Machine-learning estimates, not calculations

1. Sn(100) on Mo-ended Mo3Si(110) (A15 structure): ML-r2SCAN+rVV10 (remark: this method has passed no lab check, and failed one on pairs that react) W_sep 3.1 J/m2
2. P63/mmc Zr(0001) on Pm-3n V3Si(100): ML-r2SCAN+rVV10 W_sep 4.1 J/m2
3. SrRuO3 (010) on a HfSi (110) substrate: ML-r2SCAN+rVV10 W_sep 3.4 J/m2
4. NdTe (100) on a Cu2CdGeTe4 (110) substrate: ML-r2SCAN+rVV10 (remark: this method failed a lab check: work of separation) W_sep 0.8 J/m2
5. V-terminated V3Si (001) (A15 type) covered by CoAl (110): ML-r2SCAN+rVV10 (remark: this method has passed no lab check, and failed one on pairs that react) W_sep 3.7 J/m2
6. Ag (100) on a Mg2Ge (110) substrate: ML-r2SCAN+rVV10 (remark: this method failed a lab check: work of separation) W_sep 1.6 J/m2
7. Pm-3m HfIr3(100) on Pnma Co2Si(101): ML-r2SCAN+rVV10 W_sep 5.1 J/m2
8. CoSn2 (110) on a Pt2Si (101) substrate: ML-r2SCAN+rVV10 W_sep 2.1 J/m2